Estimated by a model fitted to DFT

ML-r2SCAN+rVV10 run on cubic ErMg (100) on an orthorhombic Ir2Si (001) substrate finished: work of separation = 4.2 J/m²
ML-r2SCAN+rVV10 run on P42/nmc HfO2(001) on P63/mmc BaAgSb(10-10) finished: work of separation = 0.6 J/m²
ML-r2SCAN+rVV10 run on tetragonal MoSi2 (101) on a cubic YPt3 (100) substrate finished: work of separation = 4.5 J/m²
ML-r2SCAN+rVV10 run on orthorhombic BaAg2 (011) on a hexagonal ZrB2 (10-11) substrate finished: work of separation = 1.8 J/m²
ML-r2SCAN+rVV10 run on Pnma Cr3C2(001) on I4/mmm In(101) finished: work of separation = 2.6 J/m²
ML-r2SCAN+rVV10 run on tetragonal NbGa3 (001) on a cubic ScAuSn (110) substrate (remark: this method failed a lab check: work of separation) finished: work of separation = 2.5 J/m²
ML-r2SCAN+rVV10 run on cubic V3Si (100) on a cubic TaC (100) substrate finished: work of separation = 3.9 J/m²
ML-r2SCAN+rVV10 run on cubic Nb3Pt (110) on a hexagonal Ti (10-11) substrate finished: work of separation = 4.8 J/m²
ML-r2SCAN+rVV10 run on cubic Co (111) on an orthorhombic InI (001) substrate (remark: this method failed a lab check: work of separation) finished: work of separation = 1.2 J/m²
ML-r2SCAN+rVV10 run on 4H-structured SiC (10−10)–Li (110) interface (remark: this method failed its lab check) finished: work of separation = 2.9 J/m²
ML-r2SCAN+rVV10 run on cubic Nb3Te (110) on an orthorhombic Y3TaO7 (100) substrate (remark: this method failed a lab check: work of separation) finished: work of separation = 2.4 J/m²
ML-r2SCAN+rVV10 run on Si-terminated Ti3SiC2 (0001)–TiN (001) interface (remark: this method has passed no lab check, and failed one on pairs that react) finished: work of separation = 1.8 J/m²
ML-r2SCAN+rVV10 run on tetragonal Hf3Si2 (110) on a tetragonal Nb5Ge3 (110) substrate finished: work of separation = 4.1 J/m²
ML-r2SCAN+rVV10 run on cubic CoSi (111) on a trigonal La2O2S (0001) substrate (remark: this method failed a lab check: work of separation) finished: work of separation = 1.3 J/m²
ML-r2SCAN+rVV10 run on cubic YbIn (100) on a hexagonal LaSeF (10-10) substrate (remark: this method failed a lab check: work of separation) finished: work of separation = 1 J/m²
ML-r2SCAN+rVV10 run on Pm-3m LaZn(111) on P-31c Ti3O(10-10) finished: work of separation = 2.7 J/m²
ML-r2SCAN+rVV10 run on rhombohedral B (01-12) on a tetragonal PtS (001) substrate finished: work of separation = 3.2 J/m²
ML-r2SCAN+rVV10 run on rhombohedral PdCoO2 (01-12) on a monoclinic NbSe3 (10-1) substrate finished: work of separation = 0.6 J/m²
ML-r2SCAN+rVV10 run on Immm Ti3B4(001) on P63/mcm Ti5Si3(10-11) finished: work of separation = 3.7 J/m²
ML-r2SCAN+rVV10 run on cubic ZrO2 (111) on a tetragonal ZrGeO4 (112) substrate finished: work of separation = 2.7 J/m²
ML-r2SCAN+rVV10 run on orthorhombic RuAl2 (001) on a triclinic Fe3Al2Si3 (001) substrate finished: work of separation = 3.3 J/m²
ML-r2SCAN+rVV10 run on orthorhombic SrSn (010) on a rhombohedral Ga2O3 (0001) substrate (remark: this method failed a lab check: work of separation) finished: work of separation = 1.9 J/m²
ML-r2SCAN+rVV10 run on F-43m GaN(110) on Ibam Ba2ZnAs2(010) finished: work of separation = 0.9 J/m²
ML-r2SCAN+rVV10 run on cubic V3Si (100) on a cubic ScPdSb (110) substrate (remark: this method failed a lab check: work of separation) finished: work of separation = 2.6 J/m²
ML-r2SCAN+rVV10 run on orthorhombic ThS2 (100) on a SiC (100) [F-43m] substrate finished: work of separation = 3.2 J/m²
ML-r2SCAN+rVV10 run on quartz-structured SiO2 (0001)–Nb (110) interface (remark: this method failed a lab check: a work of adhesion's change between two substrates) finished: work of separation = 0.3 J/m²
ML-r2SCAN+rVV10 run on P63/mcm Zr5Al3C(0001) on R-3m PdCoO2(0001) finished: work of separation = 5.4 J/m²
ML-r2SCAN+rVV10 run on Sr2TiO4 (001)–W (110) interface (remark: this method failed a lab check: a work of adhesion's change between two substrates) finished: work of separation = 1.4 J/m²
ML-r2SCAN+rVV10 run on cubic YbIn (110) on a tetragonal HfO2 (001) substrate (remark: this method failed a lab check: work of separation) finished: work of separation = 1.5 J/m²
ML-r2SCAN+rVV10 run on Fm-3m YH2(111) on I41/amd YSi2(103) finished: work of separation = 1.5 J/m²
ML-r2SCAN+rVV10 run on P63/mmc Ti(10-10) on R-3 CaSnO3(01-12) (remark: this method failed a lab check: work of separation) finished: work of separation = 3.5 J/m²
ML-r2SCAN+rVV10 run on tetragonal AuI (001) on a cubic RuSi (100) substrate finished: work of separation = 0.8 J/m²